Surrogate-model predictions

Task: estimate the ML-estimated HSE06 result for Li on Al's site next to a vacancy of Al in θ-Al2O3 (C2/m) (remark: shallow levels aren't counted).
Answer: (+1/0) level measured from the valence band maximum 0.79 eV

Q: What does estimated HSE06 give for Sc on the Hf sublattice in the first coordination shell of Ga occupying one Hf site in HfZrO4 (Pc) (an ordered alloy) (remark: shallow levels aren't counted)?
A: The location of ε(-2/-4) above the valence band edge is 5.41 eV.